Neural-network predictions for possibly hypothetical materials (not simulated directly).

Crystal	Space group	Functional	Average electron effective mass [mₑ]
K2NpO2I4	C2/m	ML-r2SCAN+rVV10	7.9
LiGaThCl6	P-31c	ML-r2SCAN+rVV10	12.8
pyrochlore In2Ru2O7	-	ML-r2SCAN	1.22
AsH6C3S3N4	Fdd2, No. 43	ML-r2SCAN+rVV10	5.6
BaNbGa2Cu3O10	Cmm2, No. 35	ML-r2SCAN+U	3.3
Ag4RuH6	R-3c, No. 167	ML-r2SCAN	0.55
Sr2UO5	P21/c, No. 14	ML-r2SCAN	42
CaCr(CO3)2	P-1, No. 2	ML-r2SCAN+U+rVV10	6.1
Si2PbTeO6	C2/m, No. 12	ML-r2SCAN	1.15
C18H20N4	P-1	ML-r2SCAN+rVV10	4.4
Cs3Mg2NpS6	C2/m, No. 12	ML-r2SCAN+rVV10	6.4
CrSbTe3	Pnma, No. 62	ML-r2SCAN+rVV10	0.67